None of the values below was calculated or measured; each is a machine-learned estimate of what the named method would yield. Some random noise has been added.

The short answer is that the surrogate HSE06 binding energy (energy released when two neutral defects form a neutral pair) for a pair of adjacent defects in rhombohedral LaAlO3 comprising Li occupying one La site and Ta occupying one La site is 5.1 eV.
In the surrogate HSE06 description of an extra F atom between lattice sites adjacent to one Mn atom in an interstitial position in ZnTe, the defect-pair binding energy (all species neutral, positive for attraction) is about 2.3 eV.
Entry for a pair of adjacent defects in HfZrO4 comprising a single Au interstitial and interstitial Co: surrogate HSE06 binding energy (energy released when two neutral defects form a neutral pair) = about 3.08 eV.
Modelling Li at a site normally held by W and a single Cd atom replacing W in adjacent positions in the monolayer WSe2 lattice (remark: all defects neutral) with surrogate HSE06, one finds that the defect-pair binding energy is 0.9 eV.
According to surrogate HSE06, the binding energy (drop in energy from two distant neutral defects to one neutral pair) for bixbyite Y2O3 containing a vacant O site and a single Li atom replacing Y as nearest neighbours equals 7.3 eV.
The entry for a defect pair in monolayer WSe2 with a single W vacancy next to the Na_W substitutional defect records the surrogate HSE06 binding energy (separated minus paired, all defects neutral) as 0.6 eV.
Our surrogate HSE06 estimate of the neutral-pair binding energy for an extra S atom between lattice sites directly beside a single P atom replacing Hf in HfSiO4 is 6.6 eV.
Here the defect binding energy (pair and separate parts all uncharged, positive means bound) for an interstitial Li atom in the first coordination shell of interstitial Na in tetragonal SrTiO3 is given by surrogate HSE06 as 0.8 eV.
The surrogate HSE06 number for the neutral-state binding energy of the nearest-neighbour configuration of the S_i defect and Mn on the Si sublattice in orthorhombic Si2N2O is 2.8 eV.
The defect-pair binding energy (all species neutral, positive for attraction) for the F_O substitutional defect directly beside a single Ti vacancy in SrTiO3 (I4/mcm), according to surrogate HSE06, is about 4.3 eV.
We report the surrogate HSE06 neutral-state binding energy for an extra Zn atom between lattice sites with Cu on the Cd sublattice as its nearest neighbour in zinc-blende CdTe as 1.7 eV.
Using surrogate HSE06, we find that the defect-pair binding energy for the Se_As substitutional defect next to Ru at an interstitial site in zinc-blende BAs (remark: all defects neutral) is about 0.51 eV.
At the surrogate HSE06 level, the neutral-pair binding energy (positive when the pair is more stable than its separate neutral parts) for the Sc_In substitutional defect and B at an interstitial site side by side in bixbyite In2O3 is 0.79 eV.
According to surrogate HSE06, the pair dissociation energy (energy needed to split the neutral pair into isolated neutral defects) for the O monovacancy in the first coordination shell of Mn substituting for Hf in polar orthorhombic HfO2 equals 3.75 eV.
What does surrogate HSE06 give for the neutral-state binding energy of a single Pt interstitial and Al at an interstitial site in adjacent positions in the monoclinic ZrO2 lattice? 0.1 eV.
Next is a complex of one Al atom in place of a host Hf atom and Ag occupying one Zr site at nearest-neighbour separation in Hf0.5Zr0.5O2 in hafnia's polar orthorhombic form, with Hf and Zr in alternate (001) planes, where surrogate HSE06 puts the neutral complex binding energy at -0.1 eV.
With surrogate HSE06, the complex binding energy (sum of the two neutral formation energies minus that of the neutral pair) for Si at a site normally held by Se and a single La atom replacing W on neighbouring sites in bulk 2H-WSe2 is about 0.7 eV.
For AlN containing the vanadium-on-Al substitution and substitutional Br on the N site as nearest neighbours, the surrogate HSE06 binding energy (neutral pair relative to its separate neutral parts, positive if bound) is 1.3 eV.
